| Formula | Space group | Method | Remark | Result |
|---|---|---|---|---|
| CeKSe2N4 | #63 | ML-r²SCAN | - | spin polarization ratio at the Fermi level 75 % |
| Pd3RuLa2Ge4 | #115 | ML-r²SCAN | probably metallic, and in good metals electrons carry most of the heat | κ_min 0.75 W/(m K) |
| Mn2Sb3O11 | #2 | ML-r2SCAN+U | - | saturation magnetization 0.14 T |
| Hg3Li2Zn3 | #63 | ML-r²SCAN | - | modulus of elasticity 48 GPa |
| CoYbC2 | #9 | ML-r²SCAN | - | modulus of elasticity 225 GPa |
| Au2Pb4RuY8 | #123 | ML-r²SCAN | - | visible transmittance T_vis at a film thickness of 10 nm 27 % |
| In4HfYb | #63 | ML-r²SCAN | - | resistivity–mean free path product (ρλ) 22 ×10⁻¹⁶ Ω m² |
| RbBPO4F | Cc | ML-r²SCAN | - | hydrostatic charge coefficient dh (absolute value) 2.2 pC/N |